Surrogate-model predictions

Formula	Functional	Remark	Result
NiAl(110) (Pm-3m) grown on Zr5Si3(0001) (P6_3/mcm)	ML-r2SCAN+rVV10	-	ideal work of separation (W_sep) 2.98 J/m²
Pm-3m ScPt(111) on P-421m BaS3(100)	ML-r2SCAN+rVV10	this method failed a lab check: work of separation	ideal work of separation (W_sep) 2.84 J/m²
Os(0001) in contact with YVO4(110)	ML-r2SCAN+rVV10	this method failed a lab check: a work of adhesion's change between two substrates	separation work 1.08 J/m²
Pm-3m NbIr3(100) on P-3m1 CaCd2As2(0001)	ML-r2SCAN+rVV10	this method failed a lab check: work of separation	ideal work of separation (W_sep) 2.38 J/m²
LiAlGe(110) (F-43m) grown on RbAu(110) (Pm-3m)	ML-r2SCAN+rVV10	-	ideal work of separation (W_sep) 0.93 J/m²
CaZrO3(010) (Pnma) grown on AlInN2(100) (Pmc2_1) [wurtzite (11-20)]	ML-r2SCAN+rVV10	-	ideal work of separation (W_sep) 2.87 J/m²
Ir2P(110) (Fm-3m) grown on Y2C(0001) (R-3m)	ML-r2SCAN+rVV10	-	ideal work of separation (W_sep) 3.68 J/m²
YZn(110) (Pm-3m) grown on SiC(110) (F-43m)	ML-r2SCAN+rVV10	this method failed a lab check: work of separation	ideal work of separation (W_sep) 3.06 J/m²
TbHg(100) (Pm-3m) grown on Y2Si2O7(110) (C2/m)	ML-r2SCAN+rVV10	this method failed a lab check: work of separation	ideal work of separation (W_sep) 1.54 J/m²
FeSn(10-10) (P6/mmm) grown on Cu3Au(110) (Pm-3m)	ML-r2SCAN+rVV10	-	ideal work of separation (W_sep) 2.45 J/m²
Pm-3m VRh3(100) on Pnma SrNbO3(101)	ML-r2SCAN+rVV10	-	ideal work of separation (W_sep) 2.8 J/m²
HgPo(100) (Fm-3m) grown on VRh3(111) (Pm-3m)	ML-r2SCAN+rVV10	-	ideal work of separation (W_sep) 2.52 J/m²
P63/mmc NiSb(10-11) on P21/c Pd7Se2(001)	ML-r2SCAN+rVV10	-	ideal work of separation (W_sep) 2.59 J/m²
TaB(001) (Cmcm) grown on TaNi3(010) (Pmmn)	ML-r2SCAN+rVV10	-	ideal work of separation (W_sep) 5.4 J/m²
Co2Si(100) (Pnma) grown on La10Si8O3(10-10) (P6/mmm)	ML-r2SCAN+rVV10	-	ideal work of separation (W_sep) 3.77 J/m²
P6/mmm YCu5(10-10) on I-42m NiSi3P4(101)	ML-r2SCAN+rVV10	this method failed a lab check: work of separation	ideal work of separation (W_sep) 2.92 J/m²